Surrogate-model predictions

| Compound | Space group | Case | Method | Remark | Result |
|---|---|---|---|---|---|
| cubic BAs | F-43m | As on B's site next to Hf on B's site | estimated HSE06 | shallow levels aren't counted | transition level above valence band (+1/0) 1.81 eV |
| diamond cubic Si | Fd-3m | Se on Si's site next to interstitial H | estimated HSE06 | shallow levels aren't counted | transition level above valence band (+1/0) 1.04 eV |
| α-quartz SiO2 | P3221 | Ag on Si's site next to C on O's site | ML-estimated HSE06 | shallow levels aren't counted | transition level above valence band (-3/-5) 7.16 eV |
| bromellite (BeO) | - | germanium–copper complex ($\mathrm{Ge_{Be}}$–$\mathrm{Cu_{i}}$) | estimated HSE06 | shallow levels aren't counted | transition level above valence band (-2/-3) 8.75 eV |
| monoclinic HfO$_{2}$ | - | calcium–cobalt complex ($\mathrm{Ca_{Hf}}$–$\mathrm{Co_{i}}$) | estimated HSE06 | shallow levels aren't counted | transition level above valence band (-2/-3) 5.48 eV |
| 2H-WS$_{2}$ | - | boron–copper complex ($\mathrm{B_{W}}$–$\mathrm{Cu_{i}}$) | ML-estimated HSE06 | shallow levels aren't counted | transition level above valence band (0/-1) 0.12 eV |
| orthorhombic Si$_{2}$N$_{2}$O | Cmc2$_{1}$, orthorhombic | boron–fluorine complex ($\mathrm{B_{Si}}$–$\mathrm{F_{N}}$) | surrogate HSE06 | shallow levels aren't counted | transition level above valence band (-1/-3) 6.44 eV |
| 2H-WSe$_{2}$ | - | gallium–vacancy complex ($\mathrm{Ga_{W}}$–$\mathrm{Vac_{Se}}$) | ML-predicted HSE06 | shallow levels aren't counted | transition level above valence band (+1/0) 0.19 eV |